Within ML-r²SCAN, the (010) face of Ir$_{2}$RuPd$_{3}$Ge$_{3}$ (Amm2) is found to have a work function φ of 4.77 eV.

Within ML-r²SCAN, BeNaSb (P6$_{3}$/mmc) (remark: without LO-TO splitting) is found to have a highest phonon wavenumber at q = 0 (without LO–TO splitting) of 547 cm⁻¹.

the junction between AlAs$_{0.625}$P$_{0.1875}$Sb$_{0.1875}$ and Si$_{0.25}$Ge$_{0.75}$, strained to Si$_{0.0625}$Ge$_{0.9375}$ (001) was studied in ML-HSE06+SOC (remark: this method failed a lab check), where its conduction band lineup (Si$_{0.25}$Ge$_{0.75}$ measured from AlAs$_{0.625}$P$_{0.1875}$Sb$_{0.1875}$) equals 0.08 eV.

an In(101) coating on Ti$_{2}$N(110) was studied in ML-r2SCAN+rVV10 (remark: this method failed a lab check), where its work of separation W$_{sep}$ equals 2.59 J m-2.

Within ML-r2SCAN+rVV10, CeKGeSe$_{4}$ (P2$_{1}$) is found to have a modulus of rigidity (G) of 13.3 GPa.

Mg8Zn4As6S3 (Cm) was studied in ML-HSE, where its predicted bandgap equals 1.68 eV.

Within ML-r2SCAN+U, the (010) surface of CuWF6 (P-1) (from the bulk band edges) is found to have an ionization potential of 6.50 eV.

Within ML-r²SCAN, Pb$_{11}$Ba$_{3}$ (Immm) is found to have a formation energy from the elements of -0.40 eV per atom.

47.9ZnO–30.2SnO$_{2}$–17.7BaO–4.2Ga$_{2}$O$_{3}$ glass (mol%) was studied in ML-r2SCAN+rVV10 (remark: a learned potential made the glass), where its mass density ρ$_{m}$ equals 5.87 g/cc.

Within ML-r2SCAN+rVV10, cubic MgS(100) with a cubic RbI(110) overlayer, fit 2 (remark: this method failed a lab check) is found to have a work of separation W$_{sep}$ of 0.19 J m-2.

Within ML-HSE06+SOC, the junction between Hg$_{0.5625}$Zn$_{0.4375}$S$_{0.3125}$Te$_{0.6875}$ and In$_{0.25}$Ga$_{0.75}$As$_{0.25}$Sb$_{0.75}$, strained to GaSb (001) (remark: this method failed a lab check) is found to have a conduction band lineup (In$_{0.25}$Ga$_{0.75}$As$_{0.25}$Sb$_{0.75}$ measured from Hg$_{0.5625}$Zn$_{0.4375}$S$_{0.3125}$Te$_{0.6875}$) of 0.24 eV.

A dilute Sn dopant in palladium (Pd) (I4/mmm) was studied in ML-r²SCAN, where its ΔH$_{sol}$ (elemental solute reference) equals -2.02 eV.